Estimates, from a fitted model

# ML-estimated elastic constant C12 [GPa]
CrGaP$_{3}$ (chromium gallium phosphide) is 42
Ta0.1W0.9 is 200
Ce$_{3}$Ca$_{2}$SiC$_{3}$ is 40
KFe$_{5.3865}$O$_{0.2835}$ (potassium iron oxide) is 61
Na$_{4}$Sn$_{23}$ intermetallic is 30
Hf$_{2}$Ag$_{0.94}$As$_{0.06}$ (hafnium silver arsenide) is 68
V3Sb7 is 28
Ca$_{0.081}$Mg$_{0.069}$Si$_{2.7}$Al$_{1.9}$Fe$_{2.925}$Ge$_{0.3}$O$_{12}$ is 110
MnNbMoPt3 is 160
Lu$_{1.8}$Yb$_{0.2}$O$_{3}$ (lutetium ytterbium oxide) is 100
Rh$_{0.54}$Pt$_{0.54}$Ge (rhodium platinum germanide) is 140
Hf$_{0.8}$Y$_{0.2}$O$_{1.909}$ (hafnium yttrium oxide) is 110
HgCuSe$_{2}$ (mercury copper selenide) is 52
TlCaI3 is 10
Ca$_{3}$Nb$_{2}$NiO$_{9}$ (calcium niobium nickel oxide) [No. 164] is 110
Pb(BrO3)2 is 25
AlGa2PO7 is 110
RbSrF$_{3}$ (rubidium strontium fluoride) is 21
Se2Bi2O is 70
TlCaF$_{3}$ (thallium calcium fluoride) is 28
TeN is 17
Rb$_{3}$TaNiF$_{10}$ (rubidium tantalum nickel fluoride) is 24
Ni0.71V0.29 is 170
Fe$_{0.81}$Mn$_{0.19}$ intermetallic is 110